Estimates, from a fitted model

# ML-estimated E_g [eV]
orthorhombic LiMoP0.5Nb0.5O6 [No. 60] | 3.12
K0.2Cs0.8InP2S7 | 2.86
Mo0.2W0.8S2 | 2.08
Sn2Ba5Sb6 | 0.24
Sn0.95Ge0.05Se | 0.85
K0.98Rb0.02EuSiS4 | 1.73
GeS0.04O0.96 | 2.35
Mg0.2Mn0.8F2 | 8.27
orthorhombic Fe2YLaO6 [No. 62] | 2.04
P2Pt3S8 | 2.09
trigonal Rb3Bi0.8Sb1.2H9 [No. 164] | 2.12
GaAs0.96N0.04 | 1.23
LiLaTe2O8 | 3.72
NaGdSe1.94S0.06 | 2.96
Ni0.01Fe1.99O3 | 2.16
Cs0.04Rb0.96Er2AsS7 | 2.45